Estimates for ideal, clean interfaces

Calculations on Fm-3m Al(110) on Fd-3m NdMg2(110) with ML-r2SCAN+rVV10 yield a work of separation of 2.07 J/m².
Calculations on Pnma NaMgF3 (010) on Pm-3m LaAlO3 (100) with ML-r2SCAN+rVV10 yield a work of separation of 1.86 J/m².
With ML-r2SCAN+rVV10, we obtain for Cmcm Hf3AlN (021) on P63/mmc Co (0001) a work of separation of 4.52 J/m².
With ML-r2SCAN+rVV10, we obtain for P63/mmc Tl (10-10) on Pnma CaH2 (100) (remark: this method failed a lab check: work of separation) a work of separation of 0.49 J/m².
Calculations on Fm-3m NbN(100) on Immm Na2PtO2(010) with ML-r2SCAN+rVV10 (remark: this method failed a lab check: work of separation) yield a work of separation of 1.46 J/m².
With ML-r2SCAN+rVV10, we obtain for Fd-3m ZnGa2O4(111) on P-3m1 CaMg2N2(0001) a work of separation of 2.56 J/m².
With ML-r2SCAN+rVV10, we obtain for a film of Y (0001) on C49-type HfSi2 (111) (remark: this method has passed no lab check, and failed one on pairs that react) a work of separation of 3.17 J/m².
With ML-r2SCAN+rVV10, we obtain for Fm-3m Tl2PtCl6(111) on Fm-3m Rb2Te(111) a work of separation of 0.31 J/m².
With ML-r2SCAN+rVV10, we obtain for Cmcm MgTi2O5(110) on R-3m ScAlCO(01-12) a work of separation of 1.12 J/m².
With ML-r2SCAN+rVV10, we obtain for P-6m2 MoP(10-10) on P4/mcc NbTe4(100) a work of separation of 0.62 J/m².
Calculations on I4/mcm Hf2Ge (112) on P-3m1 CaMg2Sb2 (0001) with ML-r2SCAN+rVV10 (remark: this method failed a lab check: work of separation) yield a work of separation of 1.6 J/m².
Calculations on I-4 Cu2ZnSnSe4 (001) on Amm2 BaTiO3 (100) with ML-r2SCAN+rVV10 yield a work of separation of 1.13 J/m².
With ML-r2SCAN+rVV10, we obtain for Pm-3m RuAl (100) on Fd-3m TiW (100) [bcc (100)] a work of separation of 5.9 J/m².
With ML-r2SCAN+rVV10, we obtain for Pm-3m VTc (110) on P-3m1 SrMg2As2 (10-11) (remark: this method failed a lab check: work of separation) a work of separation of 1.6 J/m².
With ML-r2SCAN+rVV10, we obtain for a film of Mg (0001) on fluorite-type CeO2 (110) (remark: this method failed a lab check: a work of adhesion's change between two substrates) a work of separation of 1.85 J/m².
Calculations on Fd-3m PrPt2 (111) on Fm-3m Ir (100) with ML-r2SCAN+rVV10 yield a work of separation of 4.62 J/m².
With ML-r2SCAN+rVV10, we obtain for P63/mmc V2AlC (10-10) on Im-3m V (110) a work of separation of 4.22 J/m².
Calculations on R-3m MgB9N (0001) on Fm-3m Li3Sb (111) with ML-r2SCAN+rVV10 yield a work of separation of 0.84 J/m².
Calculations on Fm-3m HfB12 (100) on I4/mcm Ba3SiO5 (001) with ML-r2SCAN+rVV10 (remark: this method failed a lab check: work of separation) yield a work of separation of 1.8 J/m².
Calculations on P2/c ScTaO4(010) on P2/c ScNbO4(110) with ML-r2SCAN+rVV10 yield a work of separation of 1.17 J/m².
Calculations on a film of Ce (001) on MnP-type NiGe (210) with ML-r2SCAN+rVV10 (remark: this method has passed no lab check, and failed one on pairs that react) yield a work of separation of 3.04 J/m².
Calculations on a film of Al (001) on rhombohedral trifluoride-type AlF3 (01−12) with ML-r2SCAN+rVV10 (remark: this method failed a lab check: a work of adhesion's change between two substrates) yield a work of separation of 0.36 J/m².
With ML-r2SCAN+rVV10, we obtain for Cmc21 MoP2 (010) on R-3m CsICl2 (10-11) (remark: this method failed a lab check: work of separation) a work of separation of 0.8 J/m².
With ML-r2SCAN+rVV10, we obtain for Fm-3m ZrN (100) on I41md NbP (101) a work of separation of 2.21 J/m².